Estimated by a model fitted to DFT

Task: estimate the ML-estimated r2SCAN+rVV10 result for ZrTe<sub>2</sub>(0001) (P-3m1)/LuPd(110) (Pm-3m).
Answer: work of separation 1.59 J/m²

Q: What does ML-estimated r2SCAN+rVV10 give for P63/mmc Ti3AlC2(0001) on P21212 Pd7Se4(110)?
A: The work of separation is 4.36 J/m².

Task: estimate the ML-estimated r2SCAN+rVV10 result for Se(10-10) (P3<sub>1</sub>21)/CuGaSe<sub>2</sub>(110) (I-42d).
Answer: work of separation 0.23 J/m²

Task: estimate the ML-estimated r2SCAN+rVV10 result for Sb(0001) (R-3m)/Na<sub>2</sub>Se(111) (Fm-3m) (remark: this method failed a lab check: work of separation).
Answer: work of separation 0.25 J/m²

Task: estimate the ML-estimated r2SCAN+rVV10 result for Na<sub>3</sub>As(10-10) (P6<sub>3</sub>/mmc)/Ga<sub>2</sub>O<sub>3</sub>(0001) (R-3c).
Answer: work of separation 2 J/m²

Q: What does ML-estimated r2SCAN+rVV10 give for Fm-3m Ag(110) on R3m BaTiO3(11-20) (remark: this method failed a lab check: work of separation)?
A: The work of separation is 0.88 J/m².

Q: What does ML-estimated r2SCAN+rVV10 give for Zr<sub>2</sub>Si(001) (I4/mcm)/HgCdTe<sub>2</sub>(001) (P-4m2) [zincblende (100)] (remark: this method failed a lab check: work of separation)?
A: The work of separation is 2.19 J/m².

Task: estimate the ML-estimated r2SCAN+rVV10 result for VH<sub>2</sub>(110) (Fm-3m)/Si<sub>3</sub>N<sub>4</sub>(11-20) (P6<sub>3</sub>/m) (remark: this method failed a lab check: work of separation).
Answer: work of separation 2.62 J/m²

Task: estimate the ML-estimated r2SCAN+rVV10 result for CuPd(110) bonded to Ti-terminated Ti<sub>2</sub>SnC(0001) (remark: this method has passed no lab check, and failed one on pairs that react).
Answer: work of separation 4.64 J/m²

Task: estimate the ML-estimated r2SCAN+rVV10 result for NaTmS<sub>2</sub>(10-14) (R-3m)/MgIn<sub>2</sub>S<sub>4</sub>(100) (Fd-3m).
Answer: work of separation 0.57 J/m²

Q: What does ML-estimated r2SCAN+rVV10 give for RhTe(10-11) (P6<sub>3</sub>/mmc)/TiSe<sub>2</sub>(0001) (P-3m1)?
A: The work of separation is 0.76 J/m².

Task: estimate the ML-estimated r2SCAN+rVV10 result for IrGe(001) (Pnma)/Cu<sub>2</sub>HgSiTe<sub>4</sub>(110) (I-42m) (remark: this method failed a lab check: work of separation).
Answer: work of separation 1.29 J/m²

Task: estimate the ML-estimated r2SCAN+rVV10 result for Y<sub>2</sub>C<sub>3</sub>(100) (I-43d)/Nb(110) (Im-3m).
Answer: work of separation 2.84 J/m²

Task: estimate the ML-estimated r2SCAN+rVV10 result for TaC(100) (Fm-3m)/ScNiBi(110) (F-43m) (remark: this method failed a lab check: work of separation).
Answer: work of separation 1.63 J/m²

Q: What does ML-estimated r2SCAN+rVV10 give for Ca(111) bonded to ZrSi<sub>2</sub>(001) (remark: this method has passed no lab check, and failed one on pairs that react)?
A: The work of separation is 1.9 J/m².

Q: What does ML-estimated r2SCAN+rVV10 give for NiSi(011) (Pnma)/HoTl(110) (Pm-3m)?
A: The work of separation is 2.8 J/m².